Estimated by a model fitted to DFT

## C2/m Nb6C5(110) on Pmmn Cu3Ge(001)
ML-estimated r2SCAN+rVV10 results
work of separation W_sep: 2.87 J/m^2

## BaMoO4(112) deposited on Li3As(0001)
ML-estimated r2SCAN+rVV10 results
work of separation W_sep: 0.64 J/m^2

## SrN6(011) deposited on SrZn2As2(10-11)
ML-estimated r2SCAN+rVV10 results
work of separation W_sep: 0.34 J/m^2

## P-3m1 Ti2O(10-10) on P4/mmm FeNi(001)
ML-estimated r2SCAN+rVV10 results
work of separation W_sep: 5.08 J/m^2

## BaAu2O4(100) deposited on SrAu2O4(100)
ML-estimated r2SCAN+rVV10 results
work of separation W_sep: 2.91 J/m^2

## CuSe2(010) deposited on Cu(100)
ML-estimated r2SCAN+rVV10 results
work of separation W_sep: 1.64 J/m^2

## PbTe(110) deposited on NaCl(100)
ML-estimated r2SCAN+rVV10 results
work of separation W_sep: 0.28 J/m^2

## Mg(0001) deposited on TiO(201)
ML-estimated r2SCAN+rVV10 results
work of separation W_sep: 1.52 J/m^2

## I4/mcm Zr2Ni(101) on P63/mmc Tb(10-11)
ML-estimated r2SCAN+rVV10 results
work of separation W_sep: 2.7 J/m^2

## ThIr5(10-10) deposited on TiC(100)
ML-estimated r2SCAN+rVV10 results
work of separation W_sep: 3.17 J/m^2

## P6/mmm YB2(10-11) on I4/mcm CoSn2(101)
ML-estimated r2SCAN+rVV10 results
work of separation W_sep: 1.98 J/m^2

## Pd(001) on SiC(10−10) (4H structure)
ML-estimated r2SCAN+rVV10 results
remark: this method failed its lab check
work of separation W_sep: 3.53 J/m^2